Surrogate-model predictions

According to ML-estimated r2SCAN+rVV10, tetragonal Mo₅Si₃(100) on HfO₂(100) [Pca2₁] (remark: this method failed a lab check: work of separation) has a work of interfacial separation of 1.91 J/m².

According to ML-estimated r2SCAN+rVV10, hexagonal VP(101̄0) on cubic HoTe(100) has a work of interfacial separation of 1.39 J/m².

At the ML-estimated r2SCAN+rVV10 level, cubic TiRe(111) on orthorhombic Y₄C₅(010) shows a work of interfacial separation of 4.67 J/m².

According to ML-estimated r2SCAN+rVV10, Fm-3m HfN(100) on P-3m1 MgO2H2(0001) (remark: this method failed a lab check: work of separation) has a work of interfacial separation of 0.74 J/m².

At the ML-estimated r2SCAN+rVV10 level, monoclinic Cu₆Sn₅(100) on orthorhombic CuSe₂(010) shows a work of interfacial separation of 1.15 J/m².

According to ML-estimated r2SCAN+rVV10, orthorhombic Cr₃C(011) on tetragonal Sr₃Ti₂O₇(001) (remark: this method failed a lab check: work of separation) has a work of interfacial separation of 2.23 J/m².

According to ML-estimated r2SCAN+rVV10, hexagonal Zr(0001) on cubic Rb₃AuO(110) (remark: this method failed a lab check: work of separation) has a work of interfacial separation of 1.56 J/m².

At the ML-estimated r2SCAN+rVV10 level, tetragonal AgAlSe₂(110) on trigonal Nd₂O₃(0001) shows a work of interfacial separation of 0.82 J/m².

According to ML-estimated r2SCAN+rVV10, orthorhombic TlI(001) on cubic YN(100) has a work of interfacial separation of 0.47 J/m².

According to ML-estimated r2SCAN+rVV10, P63/mmc Mg(0001) on I4/mcm Pt3Ge(211) has a work of interfacial separation of 3.25 J/m².

At the ML-estimated r2SCAN+rVV10 level, cubic RuAl(100) on cubic YP(100) shows a work of interfacial separation of 3.45 J/m².

According to ML-estimated r2SCAN+rVV10, Pa-3 PdAs2(100) on Fm-3m TiC(100) has a work of interfacial separation of 1.77 J/m².

At the ML-estimated r2SCAN+rVV10 level, rhombohedral Zr₃O(101̄1) on tetragonal Nb₃B₂(100) shows a work of interfacial separation of 4.07 J/m².

At the ML-estimated r2SCAN+rVV10 level, cubic LaRh₂(111) on cubic ZrRh₃(100) shows a work of interfacial separation of 3.32 J/m².

At the ML-estimated r2SCAN+rVV10 level, monoclinic TaSe₃(102̄) on cubic MgPd(100) shows a work of interfacial separation of 1.62 J/m².

According to ML-estimated r2SCAN+rVV10, I4/mcm Mo5Si3(100) on Fm-3m Tl2PtCl6(100) (remark: this method failed a lab check: work of separation) has a work of interfacial separation of 1.42 J/m².

According to ML-estimated r2SCAN+rVV10, trigonal MgI₂(0001) on orthorhombic Gd₃GaO₆(110) has a work of interfacial separation of 0.24 J/m².

According to ML-estimated r2SCAN+rVV10, hexagonal NiSb(101̄0) on orthorhombic IrSi(101) has a work of interfacial separation of 1.63 J/m².

According to ML-estimated r2SCAN+rVV10, I4/mmm SrGa4(101) on Cmc21 BaZnF4(010) (remark: this method failed a lab check: work of separation) has a work of interfacial separation of 0.88 J/m².

According to ML-estimated r2SCAN+rVV10, cubic PdCu₃(100) on orthorhombic CuSbS₂(001) (remark: this method failed a lab check: work of separation) has a work of interfacial separation of 1.54 J/m².

At the ML-estimated r2SCAN+rVV10 level, a film of CoAl(110) on YPO₄(100) (remark: this method failed a lab check: a work of adhesion's change between two substrates) shows a work of separation (WoS) of 0.77 J/m².

At the ML-estimated r2SCAN+rVV10 level, hexagonal AuSn(0001) on cubic LaCd(110) shows a work of interfacial separation of 2.37 J/m².

According to ML-estimated r2SCAN+rVV10, cubic FeCo(110) on orthorhombic CuSbS₂(001) (remark: this method failed a lab check: work of separation) has a work of interfacial separation of 2.35 J/m².

According to ML-estimated r2SCAN+rVV10, P63/mcm Nb5N6(0001) on P63/mmc Zn(0001) has a work of interfacial separation of 2.02 J/m².